These calculated values have been blurred a little, so none is exact.

Result for an interstitial fluorine atom at the interface of In0.5Al0.5P grown on (001)-oriented In0.5Ga0.5P (areal density 1.55 × 10¹⁴ cm⁻²), approximate DFT-HSE06 level, segregation energy from bulk In0.5Al0.5P: -0.02 eV.
Our approximate DFT-r2SCAN estimate of the segregation energy from bulk Si for interstitial Li at the Ge/Si(111) interface (areal density 1.95 × 10¹⁴ cm⁻²) is about 0.02 eV.
Estimated segregation energy from bulk GaAs for O in place of As or P at the interface of In0.5Ga0.5P on GaAs(001) (0.78×10¹⁴ per cm²) (approximate DFT-r2SCAN): -0.58 eV.
For the segregation energy from bulk GaAs of Li as an interstitial at the interface of GaAs on Ge(001) (1.55×10¹⁴ per cm²), approximate DFT-r2SCAN yields -0.27 eV.
For Mg in place of Ge or Si at the interface of Ge on Si(110) (0.8×10¹⁴ per cm²), approximate DFT-r2SCAN gives the segregation energy from bulk Ge as about 0.05 eV.
The short answer is that the approximate DFT-HSE06 segregation energy from bulk In0.5Al0.5As for an interstitial fluorine atom at the interface of In0.5Al0.5As grown on (001)-oriented InP (areal density 1.43 × 10¹⁴ cm⁻²) is about 0.09 eV.
With approximate DFT-r2SCAN, the segregation energy from bulk Ge for the Ge/Si(110) heterostructure with an interfacial Ge or Si atom replaced by Al (areal density 0.8 × 10¹⁴ cm⁻²) is about 0.00 eV.
Approximate DFT-HSE06 | substitutional Sb on the As site at the In0.5Al0.5As/In0.5Ga0.5As(001) interface (areal density 1.44 × 10¹⁴ cm⁻²) | segregation energy from bulk In0.5Al0.5As | about -0.11 eV
In this work, the segregation energy from bulk In0.25Ga0.75As for substitutional Fe on the Ga or In site at the In0.25Ga0.75As/GaAs(001) heterointerface (areal density 1.56 × 10¹⁴ cm⁻²) at the approximate DFT-r2SCAN level is 0.0 eV.
The predicted segregation energy from bulk In0.5Ga0.5P for substitutional As on the P site at the In0.5Al0.5P/In0.5Ga0.5P(001) interface (areal density 1.55 × 10¹⁴ cm⁻²), using approximate DFT-r2SCAN, is 0.00 eV.
With the approximate DFT-r2SCAN functional, the segregation energy from bulk GaN for an interstitial hydrogen atom at the interface of In0.25Ga0.75N grown on (0001)-oriented GaN (areal density 0.95 × 10¹⁴ cm⁻²) works out to about -0.56 eV.
The approximate DFT-r2SCAN data give the segregation energy from bulk Si for Li in an interfacial interstitial site of the Si0.5Ge0.5/Si(111) heterostructure (areal density 0.65 × 10¹⁴ cm⁻²) (remark: the alloy is an ordered stand-in) as about -0.09 eV.
Evaluating the segregation energy from bulk Si0.5Ge0.5 for As in place of Ge or Si at the interface of Si0.5Ge0.5 on Si(001) (1.69×10¹⁴ per cm²) (remark: the alloy is an ordered stand-in) with approximate DFT-HSE06 gives about -0.1 eV.
Note that the approximate DFT-r2SCAN segregation energy from bulk Al0.5Ga0.5As for substitutional Te on the As site at the Al0.5Ga0.5As/GaAs(001) interface (areal density 0.78 × 10¹⁴ cm⁻²) is -0.04 eV.
According to approximate DFT-r2SCAN, the segregation energy from bulk GaAs for substitutional Sn on the Al or Ga site at the Al0.5Ga0.5As/GaAs(001) heterointerface (areal density 0.78 × 10¹⁴ cm⁻²) equals -0.1 eV.
With approximate DFT-HSE06, the segregation energy from bulk Ge for Cu in an interfacial interstitial site of the GaAs/Ge(001) heterostructure (areal density 1.55 × 10¹⁴ cm⁻²) (remark: another sort of site lies lower) is -0.13 eV.
Note that the approximate DFT-r2SCAN segregation energy from bulk Ge for As in place of Ge or Si at the interface of Ge on Si0.25Ge0.75(001) (0.79×10¹⁴ per cm²) (remark: the alloy is an ordered stand-in) is about -0.09 eV.
